Surrogate-model predictions

compound	case	functional	result
4H-SiC	complex of Hf substituting for C and Li in place of one Si atom	ML-estimated HSE06	binding energy (positive if they attract) (between neutral defects) 4.39 eV
theta-Al2O3	Mo replacing an Al atom beside substitutional Ga on the Al sublattice	estimated HSE06	stabilization energy of the pair in Ga_Al(0) + Mo_Al(+3) → Ga_Al–Mo_Al(+3) -0.13 eV
monoclinic HfO2	W_Hf-W_Hf complex	estimated HSE06	binding energy of the -2 complex 0.15 eV
monoclinic ZrO2	substitutional Ta on the Zr site and C occupying one Zr site side by side	ML-estimated HSE06	energy lowering upon pairing, C_Zr(0) + Ta_Zr(+1) → C_Zr–Ta_Zr(+1) 0.43 eV